Surrogate-model predictions for known or invented materials.

Calculations on the Ge–Pd antisite pair in palladium germanide (PdGe) (space group Pnma) (charge: 0) with ML-r²SCAN yield a close anti-site pair energy of 2.13 eV.
With ML-r²SCAN+rVV10, we obtain for 1L-Bi2Te3/ruthenium(0001) a work of separation without relaxation of 1.90 J/m^2.
With ML-r²SCAN, quasi-harmonic to first order, we obtain for intermetallic Sc2MgZn2 (space group P4/mbm) a r²SCAN orientation-averaged coefficient of linear thermal expansion at 300 K of 14.2 ppm/°C.
With ML-r²SCAN, we obtain for CaLa2ThC4N8 (space group Pm) a bulk elastic modulus of 98 GPa.
With ML-r²SCAN+rVV10 with HSE06 band edges, we obtain for the interface between rhodium(111) and strontium fluoride (110) an electron barrier height of 4.37 eV.
With ML-r²SCAN, we obtain for strontium niobium indium oxide (Sr7NbIn2O4) (space group Pm-3) a G-modulus of 33.6 GPa.
With ML-r²SCAN, we obtain for intermetallic Sc3Rh2Sn3 (space group Cmcm) a bare plasma frequency ωpl of 2.85 eV.
With ML-r²SCAN+rVV10, we obtain for InOSeBr3 (space group Pm-3m) an average electron effective mass of 0.42 m_0.
Calculations on the Al0.9375Ga0.0625As0.5P0.5–Al0.5Ga0.5P heterointerface, (001) orientation, at the in-plane lattice constant of Al0.375Ga0.625P with ML-HSE06 + spin-orbit coupling (remark: this method failed a lab check) yield a valence band offset (first layer relative to the second layer) of 0.14 eV.
Calculations on 1L-TiS3/niobium carbide (100) with ML-r²SCAN+rVV10 yield a work of separation without relaxation of 0.84 J/m^2.
With ML-r²SCAN, we obtain for cobalt technetium fluoride (Co2TcF8) (space group C2/m) a hole mass of 18.7 m_0.
Calculations on Pd at an interstitial site in zinc molybdenum oxide (Zn3Mo2O9) (space group P21/m) with an ML model of the study of a defect (r²SCAN, against HSE06's band edges, with one trapped carrier's self-interaction removed) (remark: further charges may be stable) yield a formation energy of the defect with the Fermi level at mid-gap, under growth conditions that favour it of 2.31 eV.
Calculations on the interface between nickel monoaluminide (110) and disilicon dinitride oxide (110) with ML-r²SCAN+rVV10 with HSE06 band edges yield an electron barrier height of 4.05 eV.
Calculations on Li3Ge3Sb3S2F26 (space group I-42d) with ML-r²SCAN+rVV10 yield an average electron effective mass of 1.71 m_0.
Calculations on Sr2VF6 (space group P21/c) with ML-r²SCAN+U yield a G-modulus of 20.7 GPa.
With ML-HSE06, we obtain for intermetallic CsAu5Ga8 (space group P4/mmm) an estimated bandgap energy of 0.00 eV.